Surrogate-model predictions

zincite (ZnO), complex of a Hf_Zn substitution and niobium in place of one zinc atom by surrogate HSE06 -> stabilization energy of the pair in Hf_Zn(+2) + Nb_Zn(+3) → Hf_Zn–Nb_Zn(+5) -2.23 eV